At the ML-r²SCAN+U level, pyrochlore V₂Tm₂O₇ shows a mean sound speed of 4.2 km s⁻¹.
According to ML-r2SCAN, BiAuSr₂ (P4/mmm) has a mean sound speed of 1.9 km s⁻¹.
According to ML-r2SCAN, RhPdLaGe₂ (P4/nmm) has a mean sound speed of 2.6 km s⁻¹.
At the ML-r²SCAN+U level, Bi₃LaCa₂O₈ (Pmc2₁) shows a mean sound speed of 2.4 km s⁻¹.
According to ML-r2SCAN, NbNiN3 (Imm2) has a mean sound speed of 4.2 km s⁻¹.
According to ML-r2SCAN, Fe₂Mg₈S₅O₅ (P1) has a mean sound speed of 4.6 km s⁻¹.
At the ML-r2SCAN level, Pd₆In₂AlScMg₆F₄ (P3) shows a mean sound speed of 2.7 km s⁻¹.
According to ML-r2SCAN, Zn₉Mg₂Ca₃ (Pm) has a mean sound speed of 2.7 km s⁻¹.
According to ML-r2SCAN, GaTb (Cmcm) has a mean sound speed of 2.7 km s⁻¹.
According to ML-r2SCAN, Pd₂Gd₂Si (P4/mbm) has a mean sound speed of 2.2 km s⁻¹.
According to ML-r2SCAN, GaPtPr (Pnma) has a mean sound speed of 1.8 km s⁻¹.
At the ML-r²SCAN+U level, Bi4CoGa3O12 (P1) shows a mean sound speed of 2.6 km s⁻¹.
At the ML-r2SCAN level, Ba₆Si₂Sb (Immm) shows a mean sound speed of 1.8 km s⁻¹.
According to ML-r2SCAN, CuNiPd₆ (C2/m) has a mean sound speed of 2.5 km s⁻¹.
According to ML-r2SCAN, ScZnAuLa (F-43m) has a mean sound speed of 1.8 km s⁻¹.
According to ML-r2SCAN, Pr2Si4B2W7C4 (P4/mmm) has a mean sound speed of 3.8 km s⁻¹.